ML estimates for materials that may not exist.

C28H22Cl2CuAs6O2S2 in P-1; ML-r²SCAN+rVV10 shifted to the HSE06 gap; onset of direct absorption at 10 per μm: 3.43 eV
V6GaIr in Pm-3; ML-r²SCAN; interband ε2 (2 eV): 33.4
Se3Zn6Cl4N3O2P3 in Cmc21; ML-r²SCAN+rVV10; hole density of states mass: 3.79 m_e
PbCdF6 in R-3; ML-r²SCAN; cohesive energy: 3.32 eV/atom
Pt8IrIn2Mg10 in P-62m; ML-r²SCAN; cohesive energy: 4.26 eV/atom
NiCo5Mg2B2 in P4/mbm; ML-r²SCAN; spin polarisation at Fermi level: -35 %
La5SnBi4 in I4/m; ML-r²SCAN+rVV10; reflectance (dip in reflectance): 32.1 %
Ge3RuZn4 in I4/mmm; ML-r²SCAN; plasmonic quality −ε1/ε2 at 633 nm: 0.14
Mo3Fe3Ge4 in Im-3m; ML-r²SCAN; magnetisation: 0.002 T
Zn6PtIrCa2 in Fm-3m; ML-r²SCAN; permittivity at 633 nm (ε1): 5.0
WNi2GaNaO8 in P21; ML-r²SCAN+U; universal anisotropy index: 0.37
Ga2Cu4Sn2TeSe3 in C2/m; ML-r²SCAN+rVV10; interband ε2 (3 eV): 12.5